A fitted model's guesses for materials that may not exist (not simulated directly)

CaYRu4 [F-43m], (211) surface
functional: ML-DFT-r2SCAN
average surface stress (fxx + fyy)/2 (positive in tension): 2.07 N/m

orthorhombic BaNi2B2(001) [No. 63]
functional: ML-DFT-r2SCAN
average surface stress (fxx + fyy)/2 (positive in tension): 0.70 N/m

rhombohedral Nd5Se4(01-15) [No. 166]
functional: ML-DFT-r2SCAN
average surface stress (fxx + fyy)/2 (positive in tension): 1.01 N/m

monoclinic LiSrPuO5(10-1) [No. 15]
functional: ML-DFT-r2SCAN
average surface stress (fxx + fyy)/2 (positive in tension): 0.38 N/m

EuMo5C4 [C2/m], (100) surface
functional: ML-DFT-r2SCAN
average surface stress (fxx + fyy)/2 (positive in tension): 0.82 N/m

monoclinic Co2O(CO3)2(100) [No. 5]
functional: ML-r2SCAN+U
average surface stress (fxx + fyy)/2 (positive in tension): -0.01 N/m

tetragonal YRhPd3(100) [No. 107]
functional: ML-DFT-r2SCAN
average surface stress (fxx + fyy)/2 (positive in tension): 1.42 N/m

monoclinic YFe2O5(11-2) [No. 14]
functional: ML-r2SCAN+U
average surface stress (fxx + fyy)/2 (positive in tension): 1.55 N/m

Rb6CoSe4 [C2221], (001) surface
functional: ML-DFT-r2SCAN
average surface stress (fxx + fyy)/2 (positive in tension): 0.06 N/m

orthorhombic BaZnAuGe2Si(001) [No. 69]
functional: ML-DFT-r2SCAN
average surface stress (fxx + fyy)/2 (positive in tension): 0.35 N/m

trigonal HgIr2O6(0001) [No. 162]
functional: ML-DFT-r2SCAN
average surface stress (fxx + fyy)/2 (positive in tension): -0.76 N/m

Ba2NCl [R-3m], (10-14) surface
functional: ML-DFT-r2SCAN
average surface stress (fxx + fyy)/2 (positive in tension): 1.04 N/m

monoclinic LaP2(110) [No. 15]
functional: ML-DFT-r2SCAN
average surface stress (fxx + fyy)/2 (positive in tension): 0.64 N/m

tetragonal CuHf2Sc2(100) [No. 129]
functional: ML-DFT-r2SCAN
average surface stress (fxx + fyy)/2 (positive in tension): 1.40 N/m

TbRhO3 [Pnma], (001) surface
functional: ML-r2SCAN+U
average surface stress (fxx + fyy)/2 (positive in tension): 1.33 N/m

monoclinic Cs6InSb3(12-1) [No. 11]
functional: ML-r2SCAN+rVV10
average surface stress (fxx + fyy)/2 (positive in tension): 0.21 N/m